Machine-learning estimates, not calculations

The C–Y complex (C_Si–Y_Si) in low quartz (SiO2) was studied in ML-predicted hybrid DFT (HSE06) (remark: shallow levels aren't counted), where its E(−/0) - E_VBM equals 2.38 eV.
Within estimated hybrid DFT (HSE06), the C–Mo complex (C_Si–Mo_Si) in sinoite (Si2N2O) (remark: shallow levels aren't counted) is found to have an E(+/2+) - E_VBM of 1.46 eV.
Within ML-hybrid DFT (HSE06), the Al–Mn complex (Al_Hf–Mn_Hf) in polar orthorhombic HfO2 in Pca21 (remark: shallow levels aren't counted) is found to have an E(0/+) - E_VBM of 1.06 eV.
The Ga–Nb complex (Ga_O–Nb_La) in rhombohedral perovskite LaAlO3 was studied in estimated hybrid DFT (HSE06) (remark: shallow levels aren't counted), where its E(5+/7+) - E_VBM equals 1.61 eV.
Within ML-estimated hybrid DFT (HSE06), the C–Ni complex (C_Si–Ni_i) in 4H-SiC (remark: shallow levels aren't counted) is found to have an E(+/2+) - E_VBM of 0.1 eV.
Within ML-hybrid DFT (HSE06), the Si–F complex (Si_O–F_i) in hafnon (HfSiO4) (remark: shallow levels aren't counted) is found to have an E(−/0) - E_VBM of 3.78 eV.
The Pd–Sn complex (Pd_Si–Sn_Si) in Si was studied in ML-hybrid DFT (HSE06) (remark: shallow levels aren't counted), where its E(0/+) - E_VBM equals 0.36 eV.
Within ML-predicted hybrid DFT (HSE06), the Ta–W complex (Ta_Zr–W_Zr) in zircon (ZrSiO4) (remark: shallow levels aren't counted) is found to have an E(−/0) - E_VBM of 5.41 eV.
The Mg–Mn complex (Mg_Ga–Mn_i) in GaN was studied in surrogate hybrid DFT (HSE06) (remark: shallow levels aren't counted), where its E(+/2+) - E_VBM equals 1.25 eV.
Si on Al's site next to interstitial Ni in α-Al2O3 in R-3c was studied in surrogate hybrid DFT (HSE06) (remark: shallow levels aren't counted), where its E(2+/3+) - E_VBM equals 2.35 eV.
Within ML-estimated hybrid DFT (HSE06), the Ge–O complex (Ge_Ga–O_P) in GaP (remark: shallow levels aren't counted) is found to have an E(0/2+) - E_VBM of 0.62 eV.
Within estimated hybrid DFT (HSE06), the Mo–Na complex (Mo_Ga–Na_Ga) in beta-Ga2O3 (remark: shallow levels aren't counted) is found to have an E(−/0) - E_VBM of 2.82 eV.
The Hf–Te complex (Hf_In–Te_O) in cubic In2O3 was studied in surrogate hybrid DFT (HSE06) (remark: shallow levels aren't counted), where its E(3+/5+) - E_VBM equals 0.5 eV.
The Ba–Si complex (Ba_Sc–Si_Sc) in cubic Sc2O3 was studied in ML-estimated hybrid DFT (HSE06) (remark: shallow levels aren't counted), where its E(+/2+) - E_VBM equals 0.8 eV.
Within estimated hybrid DFT (HSE06), the Ba–Sn complex (Ba_C–Sn_C) in diamond (C) (remark: shallow levels aren't counted) is found to have an E(0/+) - E_VBM of 1.19 eV.
Within ML-estimated hybrid DFT (HSE06), the vacancy–Li complex (Va_S–Li_i) in 2H-MoS2 (remark: shallow levels aren't counted) is found to have an E(−/0) - E_VBM of 0.86 eV.
Within estimated hybrid DFT (HSE06), the C–In complex (C_Zr–In_Zr) in monoclinic ZrO2 in P21/c (remark: shallow levels aren't counted) is found to have an E(+/2+) - E_VBM of 0.55 eV.
Y on Zr's site next to a vacancy of Hf in HfZrO4 in Pc (an ordered alloy) was studied in ML-estimated hybrid DFT (HSE06) (remark: shallow levels aren't counted), where its E(−/0) - E_VBM equals 1.05 eV.
Within ML-estimated hybrid DFT (HSE06), the Y–Fe complex (Y_Zn–Fe_i) in ZnO (remark: shallow levels aren't counted) is found to have an E(2+/3+) - E_VBM of 0.76 eV.
The C–La complex (C_B–La_B) in hexagonal BN was studied in surrogate hybrid DFT (HSE06) (remark: shallow levels aren't counted), where its E(2−/−) - E_VBM equals 5.51 eV.
The La–Mn complex (La_In–Mn_i) in InP was studied in ML-hybrid DFT (HSE06) (remark: shallow levels aren't counted), where its E(+/2+) - E_VBM equals 0.51 eV.
Within ML-predicted hybrid DFT (HSE06), N on O's site next to N on O's site in cubic Y2O3 in Ia-3 (remark: shallow levels aren't counted) is found to have an E(+/2+) - E_VBM of 2.39 eV.
Within ML-hybrid DFT (HSE06), the Mo–O complex (Mo_Ga–O_As) in GaAs (remark: shallow levels aren't counted) is found to have an E(+/2+) - E_VBM of 0.31 eV.
The Ta–Y complex (Ta_W–Y_W) in 2H-WS2 in P63/mmc was studied in surrogate hybrid DFT (HSE06) (remark: shallow levels aren't counted), where its E(−/0) - E_VBM equals 0.21 eV.
Within ML-predicted hybrid DFT (HSE06), the La–Mn complex (La_Al–Mn_i) in AlN (remark: shallow levels aren't counted) is found to have an E(+/2+) - E_VBM of 2.11 eV.
Within ML-hybrid DFT (HSE06), Re on Sn's site next to a vacancy of O in rutile SnO2 in P42/mnm (remark: shallow levels aren't counted) is found to have an E(2+/3+) - E_VBM of 1.88 eV.
The Si–Te complex (Si_Ce–Te_O) in ceria (CeO2) was studied in surrogate hybrid DFT (HSE06) (remark: shallow levels aren't counted), where its E(4+/6+) - E_VBM equals 0.83 eV.
Within surrogate hybrid DFT (HSE06), the As–Cr complex (As_Ge–Cr_i) in argutite (GeO2) (remark: shallow levels aren't counted) is found to have an E(3+/4+) - E_VBM of 0.87 eV.
Within ML-predicted hybrid DFT (HSE06), As on N's site next to Na on Si's site in β-Si3N4 in P63/m (remark: shallow levels aren't counted) is found to have an E(2−/−) - E_VBM of 3.12 eV.
The vacancy–Ni complex (Va_Cd–Ni_i) in CdTe was studied in ML-hybrid DFT (HSE06) (remark: shallow levels aren't counted), where its E(2−/−) - E_VBM equals 1.24 eV.
Ca on Ti's site next to Mo on Ti's site in tetragonal SrTiO3 in I4/mcm was studied in ML-estimated hybrid DFT (HSE06) (remark: shallow levels aren't counted), where its E(0/2+) - E_VBM equals 0.73 eV.
Within surrogate hybrid DFT (HSE06), Ag on Mg's site next to Nb on Mg's site in MgO in Fm-3m (remark: shallow levels aren't counted) is found to have an E(+/2+) - E_VBM of 2.98 eV.